Surrogate-model predictions

{"compound": "HfO2", "space_group": "Pca21", "system": "Sc replacing a Hf atom beside Na replacing a Hf atom", "method": "ML-estimated HSE06", "binding energy of the complex formed via Na_Hf(0) + Sc_Hf(-1) → Na_Hf–Sc_Hf(-1) [eV]": 0.56}